Estimated by a model fitted to DFT

Task: estimate the ML-estimated HSE06 result for sulfur at an oxygen site beside substitutional hafnium on the oxygen sublattice in hafnon, HfSiO4.
Answer: binding energy of the complex formed via Hf_O(-2) + S_O(0) → Hf_O–S_O(-2) 1 eV

Task: estimate the estimated HSE06 result for a single Nb atom replacing Ga and substitutional Zr on the Zn site side by side in InGaZnO4 (space group P2/m) (an ordered alloy).
Answer: binding energy with the Fermi level at the valence band's top -0.96 eV

Task: estimate the ML-HSE06 result for a complex of a Cd atom occupying a C site and a Sc_C substitution in diamond.
Answer: pair binding energy (Cd_C(0) + Sc_C(0) → Cd_C–Sc_C(0)) 5.85 eV

Q: What does ML-predicted HSE06 give for a nearest-neighbor pair of Nb on the Al site and Mo replacing an Al atom in wurtzite AlN (space group P63mc)?
A: The pair binding energy at total charge +2 is 0.1 eV.